ML-r2SCAN+rVV10 predicts that amorphous Si9Se70Te21 (remark: a learned potential made the glass) has an average bond length d_avg of 2.44 Å. ML-r2SCAN+rVV10 predicts that a-W₀.₇₄Ta₀.₂₆O₂.₈₇ (remark: a learned potential made the glass) has an average bond length d_avg of 1.88 Å. ML-r2SCAN+rVV10 gives a-Ge₀.₂₉Si₀.₁₉Se₀.₄₈S₀.₀₄ (remark: a learned potential made the glass) an average bond length d_avg of 2.40 Å. ML-r2SCAN+rVV10 gives a-Hf₀.₆₅Ti₀.₃B₀.₀₅O₁.₉₈ (remark: a learned potential made the glass) an average bond length d_avg of 2.04 Å. ML-r2SCAN gives a-B-Mg (25 at.% Mg, balance B) (remark: a learned potential made the glass) an average bond length d_avg of 2.29 Å. ML-r2SCAN+rVV10 predicts that a-Ga₀.₂₁C₀.₅H₀.₂₉ (density 2.349 g/cm³) (remark: a learned potential made the glass) has an average bond length d_avg of 1.77 Å. ML-r2SCAN predicts that La₀.₇₃Hf₀.₂₇ amorphous alloy (remark: a learned potential made the glass) has an average bond length d_avg of 3.41 Å. ML-r2SCAN+rVV10 predicts that a-Si₀.₄₃Al₀.₂₁Ti₀.₁₉Mg₀.₁₇O₁.₇₃ (remark: a learned potential made the glass) has an average bond length d_avg of 1.80 Å.